The following values are all machine-learning estimates of the named functional's results, rather than calculations or measurements. Some random noise has been added.

Result for Se substituting for Si in the interfacial region of Lu (hcp)/Si(001) (remark: an idealized interface), ML-r2SCAN meta-GGA level, interfacial segregation energy: -3.16 eV.
Within the ML-r2SCAN meta-GGA approximation, the segregation energy per dopant atom for a single Mn interstitial at the interface of Pt₂Ge (Fe2P type) on Si(111) (remark: an idealized interface) takes the value -1.28 eV.
The dopant segregation energy that ML-r2SCAN meta-GGA assigns to a single B atom replacing Ge at the buried interface of Ga-covered Ge(001) (remark: an idealized interface) is -0.3 eV.
[ML-r2SCAN meta-GGA] The dopant segregation energy (best interface site relative to the semiconductor interior, negative if the interface is preferred) for Au at an interstitial site at the boundary between Si(001) and a film of amorphous Lu₀.₈Ti₀.₂O₁.₆ (remark: an idealized interface; a learned potential made the glass) is about -1.25 eV.
The interface segregation energy obtained with ML-r2SCAN meta-GGA for the Sn_Si substitutional defect at the junction of Zr₅Si₃ and Si(111) (remark: an idealized interface) is 0.07 eV.
Modelling the ScZn (relaxed from COD 1527719)/Si(001) heterointerface hosting an extra Cu atom between lattice sites (remark: an idealized interface) with ML-r2SCAN meta-GGA, one finds that the segregation energy per atom (most stable interface position minus a position inside the semiconductor) is -1.69 eV.
System: Te occupying one Si site where Yb meets Si(111) (remark: an idealized interface); functional: ML-r2SCAN meta-GGA; solute segregation energy (energy with the dopant at its preferred interface site less that with it in the semiconductor): about -1.2 eV.
[ML-r2SCAN meta-GGA] The minimum segregation energy (interface minus semiconductor interior, at the most favourable site) for an interface between PdGa (relaxed from COD 8103055) and Si(110) containing As on a host lattice site (remark: an idealized interface) is about -1.3 eV.
Within the ML-r2SCAN meta-GGA approximation, the interface segregation energy (referenced to the dopant inside the semiconductor, negative if the best interface site attracts it) for the Ta_i defect at the buried interface of Zr₅Ge₃-covered Ge(111) (remark: an idealized interface) takes the value -3.65 eV.
ML-r2SCAN meta-GGA minimum segregation energy (interface minus semiconductor interior, at the most favourable site) for a single Sc interstitial sitting between the Mo₃Ge (A15) film and the Ge(111) surface (remark: an idealized interface): about -2.18 eV.
If ML-r2SCAN meta-GGA is used for the Pt_i defect placed at the Re (hcp)-on-Ge(110) interface (remark: an idealized interface), the resulting segregation energy (minimum dopant energy over interface sites minus its energy within the semiconductor) is -2.5 eV.
ML-r2SCAN meta-GGA | Ta₂B on Si(111) with In occupying one Si site at the interface (remark: an idealized interface) | energy of segregation (dopant at the optimal interface site minus dopant in the semiconductor) | about -1.13 eV
In the ML-r2SCAN meta-GGA description of the Ti_i defect at the Ge(110) face beneath a layer of Pt (fcc) (remark: an idealized interface), the interfacial dopant segregation energy is -3.2 eV.
Applied to the Cu_i defect at the CoSi₂ (fluorite type)/Si(110) interface (remark: an idealized interface), ML-r2SCAN meta-GGA gives the energy of segregation (dopant at the optimal interface site minus dopant in the semiconductor) as -1.2 eV.
With ML-r2SCAN meta-GGA, the bulk-to-interface segregation energy for an interface between amorphous Hf₀.₅Zr₀.₅O₁.₄₅N₀.₃₆ and Si(001) containing interstitial S (remark: an idealized interface; a learned potential made the glass) is -2.1 eV.
With the ML-r2SCAN meta-GGA functional, the solute segregation energy (energy with the dopant at its preferred interface site less that with it in the semiconductor) for a single Ni interstitial at the boundary between Si(111) and a film of Mg (remark: an idealized interface) works out to -1.2 eV.
Within ML-r2SCAN meta-GGA, the segregation energy per atom (most stable interface position minus a position inside the semiconductor) for Cl at an interstitial site located at the Si(001)/GdSi₂ boundary (remark: an idealized interface) comes to -5.8 eV.
We consider a single Zn interstitial placed at the Ca₅Ge₃-on-Si(001) interface (remark: an idealized interface), for which the ML-r2SCAN meta-GGA minimum segregation energy (interface minus semiconductor interior, at the most favourable site) is -1.7 eV.
